Surrogate-model predictions (not simulated directly):

ML-r2SCAN predicts that monoclinic C1 Pt3 V1 (space group No. 8) has a B0 of 237 GPa. ML-r2SCAN predicts that non-crystalline La-Al-O (cation ratio La:Al = 89:11) (remark: a learned potential made the glass) has a formation energy per atom (ΔEf) of -3.36 eV/atom. ML-r2SCAN predicts that Cu and Hg on each other's sites in monoclinic B5 Cu2 Hg1 In2 (space group No. 8) (charge: 0) has a formation energy of a close antisite pair of 0.32 eV. ML-HSE06 predicts that triclinic As1 Cl2 (space group No. 2) has a predicted band gap of 3.11 eV. ML-r2SCAN predicts that monoclinic Bi1 F6 Na1 Rb2 (space group No. 14) has a static dielectric constant κ of 8.8. ML-r2SCAN+rVV10 gives Ba3In2As4 (space group C2/c) a B0 of 39.6 GPa. an ML model of the study of adsorption in HSE06+D4 (starting from r2SCAN's structures) gives a (101̄2) slab of trigonal Al2 Nb5 Pd4 Si2 (space group No. 164) an adsorption energy of oxygen from HSE06 with the D4 dispersion correction of -2.33 eV. ML-PBEsol+U gives triclinic Mn1 O18 Sn1 Sr3 Ti5 V1 (space group No. 2) a static dielectric constant κ of 22.4. ML-r2SCAN gives a (110) slab of orthorhombic In1 Mg1 O4 Rh1 (space group No. 74) (from the bulk band edges) an IP of 4.64 eV. ML-r2SCAN gives Si16C17 (space group P31m) a me* of 0.43 m_e. ML-r2SCAN+rVV10 with HSE06 band edges gives the point defect Ga_{Sn} in hexagonal S2 Sn1 (space group No. 186) (optimal growth conditions for forming the defect) (remark: further charges may be stable) a ΔHf (EF = E_VBM + Eg/2) of 1.12 eV. ML-r2SCAN+rVV10 gives orthorhombic Cs1 Sb1 Se6 (space group No. 31) an E_f of -0.42 eV/atom. ML-r2SCAN+rVV10 predicts that C8H5BrN2O (space group P21/c) has a me* of 5.5 m_e. ML-r2SCAN+rVV10 with HSE06 band edges predicts that Ag₃PS₄(010) with a ZnGa₂Te₄(100) overlayer has a valence band offset of ZnGa₂Te₄ with respect to Ag₃PS₄ of 0.09 eV. ML-r2SCAN+rVV10 with HSE06 band edges predicts that the point defect I_{Te} in rhombohedral Bi2 S1 Te2 (space group No. 160) (remark: further charges may be stable) has a (0/+1) defect level above the top of the valence band of 0.94 eV. ML-r2SCAN predicts that tetragonal La2 N4 Si1 Zn1 (space group No. 82) has an effective mass of a hole (m*h) of 1.17 m_e.